Estimates, from a fitted model

Columns: ML-estimated Young's modulus [GPa]; ML-estimated Debye temperature Θ_D [K]; ML-estimated isotropic shear modulus [GPa]; ML-estimated formation enthalpy [eV/atom]; ML-estimated bulk modulus K [gigapascals]
Sc3Cu4Ge3.4Si0.6 173 410 70 -0.60 110
ZrN0.8415O0.0935 342 523 130 -1.99 220
As8FeMn2Sr8 68 241 28 -1.06 46
Ho3NaO10TaV 157 411 61 -3.31 130
B3.88CSi0.12 422 1390 180 -0.10 220
Ti0.65Ta0.11V0.24Zn0.2C0.8 308 604 130 -0.77 190
Zr0.9N0.1B2 500 912 220 -1.04 240
Li0.94Cu0.06 11.8 313 5.1 0.02 15
CCr2Pt 259 408 100 -0.21 240
orthorhombic O12Si3Sr5 (Pmc21) 116 457 47 -3.38 90
Ce3Ti2Al4Si8 142 410 57 -0.60 100
Pt0.73Rh0.27 218 284 80 0.02 270
Cr2TaSbO8 287 571 110 -2.36 190
Lu2S7Si2 70 276 26 -1.49 57
Ir0.8Al0.2 386 343 150 -0.37 320
Sm2Fe11.68Co5.32 154 357 58 -0.09 120
Ge5Pt6 150 245 53 -0.45 170
C7Cr8 413 773 160 -0.15 290
Hf1.5V0.5N 300 389 120 -1.37 210
CrMo 300 510 120 0.01 210
Ti0.2212V0.6638Cr0.112O0.0018 124 387 47 -0.06 160
Ca5Au 25.2 190 10 -0.31 25
NNbTaTi 255 379 100 -0.90 220
Ni2Pd3S8 88 306 34 -0.37 71